Hg0.375Zn0.625Te/CdTe on Cd0.125Mg0.875Te(001)
functional: ML-HSE06+SOC
remark: this method failed a lab check
electron barrier from the first layer into the second: 0.3 eV

CdCl₂ (0001) [R3̄m]/SrH₂ (001) [Pnma] interface
functional: ML-r2SCAN+rVV10
remark: this method failed a lab check
work of separation: 0.2 J/m²

amorphous Si90Sc10 oxynitride with 12% N
functional: ML-r2SCAN meta-GGA
remark: a learned potential made the glass
formation energy: -2.7 eV/atom

LuCuThS₄ in P4₁22, #91
functional: ML-r2SCAN meta-GGA
electron effective mass: 0.6 electron masses

Cu₃Mo/amorphous ZrO₂
functional: ML-r2SCAN meta-GGA
remark: a learned potential made the glass; this method failed a lab check
effective work function: 4.0 eV

β-(AlₓGa₁₋ₓ)₂O₃ (x = 0.25)–β-AlₓIn₁₋ₓGaO₃ (x = 0.75) heterointerface, (010) orientation, at the in-plane lattice constant of β-In₀.₂₅Ga₁.₇₅O₃
functional: an ML model of a dielectric-dependent hybrid+SOC
remark: this method failed a lab check
electron barrier from the first layer into the second: 0.1 eV

Cs₃SnF₅ in Ibam, #72
functional: ML-r2SCAN meta-GGA
predicted band gap: 3.8 eV

LaCo₈As₅ in C2/m, #12
functional: ML-r2SCAN meta-GGA
plasma frequency: 1.8 eV

film of SiSe₂ (010) [Ibam] on Ba₂PCl (101̄4) [R3̄m]
functional: ML-r2SCAN+rVV10 with HSE06 band edges
valence offset (film less substrate): -2.0 eV

Sr₂Pt₄SnAs₃ in P4̄m2, #115
functional: ML-r2SCAN meta-GGA
plasma frequency: 4.3 eV

amorphous H94La6 oxide
functional: ML-r2SCAN meta-GGA
remark: a learned potential made the glass
static dielectric constant: 8

Zr3Cu4Si2 on β-Ga2O3(100)
functional: ML-r2SCAN with HSE06 band edges
remark: this method failed a lab check
electron barrier: 0.1 eV

amorphous Sb74Sc26 oxide
functional: ML-r2SCAN meta-GGA
remark: a learned potential made the glass
predicted gap with tail states: 2.7 eV

Rb₂LiBiCl₆ in I4/m, #87
functional: ML-r2SCAN+rVV10
hole mass: 1.9 m_e

Cd₂GeO₄ in Pbam, #55
functional: an ML model of a calculation of effective masses (r2SCAN on HSE06's structure, without spin-orbit coupling)
mean hole mass: 1.8 mₑ

Li₄AlVGaFe in Fm3̄m, #225
functional: ML-r2SCAN meta-GGA
bulk modulus: 56 GPa

amorphous La₀.₇Al₀.₃O₁.₅ gate dielectric on Si
functional: ML-r2SCAN with hybrid band edges
remark: a learned potential made the glass; this method failed a lab check
electron barrier: 2.0 eV

melt-quenched amorphous SiLaON (21.6 at.% Si, 17 at.% La, 46.6 at.% O and 14.7 at.% N)
functional: an ML model of a learned potential
density: 4.6 g/cm³

Ca₄ZrTiSe₈ in Pmn2₁, #31, Ti antisite on the Se site (Ti_{Se})
functional: ML-r2SCAN with HSE06 band edges
remark: further charges may be stable
transition level above valence band (+1/0): 1.4 eV

Sc₃Rh in Cmcm, #63, neutral Rh vacancy (V_{Rh}), Rh-rich limit
functional: ML-r2SCAN meta-GGA
formation energy: 2.9 eV

(011) CuNdS₂ surface in P2₁/c, #14
functional: ML-r2SCAN+rVV10
surface energy: 0.8 J/m²

Sr₆Y₂Ga₄O₁₅ in C2, #5, Sc substituting for Y (Sc_{Y})
functional: ML-HSE06 hybrid DFT
remark: further charges may be stable
transition level above valence band (+1/0): 0.7 eV

melt-quenched amorphous hafnium titanium zirconium oxide (Hf₀.₅₆Ti₀.₂₆Zr₀.₁₈O₂)
functional: ML-r2SCAN with HSE06's shift
remark: a learned potential made the glass; this method failed a lab check
predicted Tauc gap: 4.3 eV

K₂NaRhCl₆ in P3̄m1, #164
functional: ML-r2SCAN and r2SCAN+rVV10
static dielectric constant: 5.6

CaSm₅Al₃Si₉ON₂₀ in P1, #1
functional: ML-r2SCAN meta-GGA
electronic permittivity by r2SCAN: 5.0

Al3Sc(111) on MgCO3(10−14) (calcite structure)
functional: ML-r2SCAN+rVV10 with HSE06 band edges
electron barrier: 2.2 eV

(010) TbPt₆Co₆ surface in Immm, #71
functional: an ML model of the study of adsorption in HSE06+D4 (starting from r2SCAN's structures)
adsorption energy of CO by HSE06+D4: -1.9 eV

Fm-3m Al(100) on P63mc InN(11-20)
functional: ML-r2SCAN+rVV10
remark: this method failed a lab check
work of separation: 2.3 J/m²

BaSrIn₂Se₅ in Cmc2₁, #36, Cl substituting for Se (Cl_{Se})
functional: ML-r2SCAN+rVV10 with HSE06 band edges
remark: further charges may be stable
transition level above valence band (0/-1): 1.7 eV

melt-quenched amorphous aluminum tantalum lanthanum oxide (Ta/(Al+Ta+La) = 0.17, La/(Al+Ta+La) = 0.12)
functional: ML-HSE06 hybrid DFT
remark: a learned potential made the glass
predicted gap with tail states: 5.2 eV

MgMnGeO₅ in P1̄, #2
functional: ML-r2SCAN+U
formation energy: -2.2 eV per atom

SiGe₈Pt₃Se₂₄ in C2/c, #15
functional: ML-r2SCAN+rVV10
mean lattice thermal conductivity with one isotope of each element at 300 K by the Boltzmann equation in r2SCAN: 2.8 W/(m K)